ML estimates (not first-principles results):

With ML-r2SCAN+rVV10 with HSE06 band edges, we obtain for a Mg dopant on an In site (MgIn) in InCd2AgS4 [#121] (remark: further charges may be stable) a transition level above valence band (0/-1) of 0.2 eV.
Calculations on Tb/AlN(10-10) with ML-r2SCAN with HSE06 band edges (remark: this method failed a lab check; 4f levels left out) yield an electron barrier of 2.3 eV.
Calculations on a Sn interstitial defect (Sn_i) in Sc2Se3 [#70] with an ML model of the study of a defect (r2SCAN, against HSE06's band edges) (remark: further charges may be stable) yield a defect's formation energy in mid-gap, under the growth that favours it of 0.6 eV.
With ML-DFT (r2SCAN), we obtain for the (0 0 1) surface of CsGeI3 [#19] an ionization potential of 5.7 eV.
With ML-hybrid DFT (HSE06), we obtain for a-Al27Ga41Te32 (remark: a learned potential made the glass) an estimated gap without tail states of 1.9 eV.
Calculations on the Sr0.5Pb0.5Zr0.75Hf0.25O3–PbTiO3 heterointerface grown on NdScO3(001) with an ML model of a dielectric-dependent hybrid with spin–orbit coupling (remark: this method failed a lab check) yield an electron barrier from the first layer into the second of -1.6 eV.
With ML-DFT (r2SCAN), we obtain for GeGa2 [#225] a resistivity at 300 K of 15 μΩ cm.
Calculations on Co5Sm2B4 [#69] with ML-DFT (r2SCAN) yield a bulk modulus of 186 GPa.